Surrogate-model predictions

MgB2(10-10)/Fe(110) stack by surrogate r²SCAN+rVV10 → interfacial work of separation 5.19 J/m^2
TiRe(100)/CaCN2(11-20) stack by surrogate r²SCAN+rVV10 (remark: this method failed a lab check: work of separation) → interfacial work of separation 1.39 J/m^2
P4/mmm MnGa(001) on P63/mmc Nb2AlC(10-10) by surrogate r²SCAN+rVV10 → interfacial work of separation 3 J/m^2
CaBr2(110)/InAs(110) stack by surrogate r²SCAN+rVV10 → interfacial work of separation 0.34 J/m^2
Rh2P(111)/GaAs(111)B stack by surrogate r²SCAN+rVV10 (remark: this method failed a lab check: work of separation) → interfacial work of separation 2.18 J/m^2
ZrTe5(010)/NbAs(103) stack by surrogate r²SCAN+rVV10 → interfacial work of separation 0.53 J/m^2
P3121 IrGe4(10-11) on Pm-3m Pd3Sn(110) by surrogate r²SCAN+rVV10 → interfacial work of separation 2.8 J/m^2
film of AgMg(110) on HfO2(−111) (baddeleyite structure) by surrogate r²SCAN+rVV10 (remark: this method failed a lab check: a work of adhesion's change between two substrates) → interfacial work of separation 0.86 J/m^2
Ca2Ge(011)/BaZrO3(110) stack by surrogate r²SCAN+rVV10 → interfacial work of separation 0.98 J/m^2
TiSi2(010) (Fddd)/PdTe2(0001) stack by surrogate r²SCAN+rVV10 → interfacial work of separation 1.33 J/m^2
ScB2(11-20)/Pd(110) stack by surrogate r²SCAN+rVV10 → interfacial work of separation 4.4 J/m^2
tetragonal MoO2(100)/ZnSiN2(010) stack by surrogate r²SCAN+rVV10 (remark: this method failed a lab check: work of separation) → interfacial work of separation 1.85 J/m^2
NiSi(001)/ZnPdF6(01-12) stack by surrogate r²SCAN+rVV10 (remark: this method failed a lab check: work of separation) → interfacial work of separation 3.66 J/m^2
VH2(111)/Ba2TiO4(001) stack by surrogate r²SCAN+rVV10 (remark: this method failed a lab check: work of separation) → interfacial work of separation 0.44 J/m^2
BaMoO3(110)/NbRh3(100) stack by surrogate r²SCAN+rVV10 → interfacial work of separation 2.21 J/m^2
Er(0001)/Cu3Al(100) stack by surrogate r²SCAN+rVV10 → interfacial work of separation 3.14 J/m^2